This document contains no calculations or measurements, only machine-learned estimates of what each named method would give. Some random noise has been added.

The surrogate HSE value of the defect-pair binding energy (all species neutral, positive for attraction) for Si occupying one Mo site with an empty Mo lattice site as its nearest neighbour in monolayer MoSe2 is about 1.4 eV.
According to surrogate HSE, the association energy for neutral pair from neutral constituents (isolated defects minus complex) for the Cr_Si–C_Si pair in quartz (SiO2) (P3_221, #154) equals 1.1 eV.
If you need the Eb (positive = bound) for neutral pair from neutral constituents for substitutional vanadium paired with substitutional tin in diamond cubic Si (Fd-3m, #227), surrogate HSE gives 0.54 eV.
Checked the surrogate r²SCAN best-site segregation energy (interface minus semiconductor interior) for the P_Ge substitutional defect where ZrNi2Ga meets Ge(110) (remark: an idealized interface) and got -1.63 eV.
